Properties predicted by machine learning for materials that may not exist (not first-principles results)

[ML-r2SCAN] FeAlN2 [P21/c], (010) surface: ionization potential = 4.6 eV
[ML-r2SCAN+rVV10] HgRa2O2Br2 [C2/m, No. 12], (001) slab: ionization potential = 5.8 eV